Compound & Theory & Interfacial energy σ [J m-2] \\
\hline
V3Sn on an InAlP2(001) substrate & ML-r2SCAN & 0.1 \\
Ni4B3 on a Si(111) substrate & ML-r2SCAN & 0.5 \\
Nb6C5 on a CdS(10-10) substrate & ML-r2SCAN & 0.7 \\
La3Sn7 on a GaN(000-1) substrate & ML-r2SCAN & 1.0 \\
Mo3S4 on a Si(110) substrate & ML-r2SCAN & 0.8 \\
HfMo2 on a Si(111) substrate, with O segregation & ML-r2SCAN & -1.0 \\
ScSi on a GaN(0001) substrate & ML-r2SCAN & -0.4 \\
LaIr5 on BP(001) & ML-r2SCAN & 0.1 \\
PtSb on a 4H-SiC(0001) substrate & ML-r2SCAN & 1.0 \\
NbCrN on GaN(0001) & ML-r2SCAN & 0.0 \\
IrSi on an InAlAs2(001) substrate & ML-r2SCAN & 1.3 \\
Nb on a GaAs(110) substrate & ML-r2SCAN & 0.2 \\